Estimates from a network trained on simulations for possibly hypothetical materials (not first-principles results):

Crystal, Symmetry, Case, Theory, Result
C15H16Cl5O3, P-1, -, ML-r2SCAN+rVV10 shifted to the HSE06 gap, refractive index at long wavelengths 1.87
YAsS3, P21/m, -, ML-r2SCAN, gap slope with pressure -16 meV/GPa
Si3SnSeS3, Pmmm, (001) surface, ML-r2SCAN+rVV10, tensile surface stress averaged over directions 0.11 N/m
Zn6Ni9Sn6Te2Se, Immm, -, ML-r2SCAN, reflectance (450 nm) 45.8 %